# Properties predicted by machine learning for real and hypothetical materials

Calculations on SnTaSe2 (P-6m2) with ML-r2SCAN+rVV10 yield an absorptive part of the interband relative permittivity at 0.5 eV of 21.5. With ML-r²SCAN, we obtain for Ho3Pt2Al9 (Immm) an absorptive part of the interband relative permittivity at 0.5 eV of 44.6. Calculations on Zr4FeV (I422) with ML-r²SCAN yield an absorptive part of the interband relative permittivity at 0.5 eV of 102. With ML-r²SCAN, we obtain for La4HfNS2 (P4/nmm) an absorptive part of the interband relative permittivity at 0.5 eV of 52.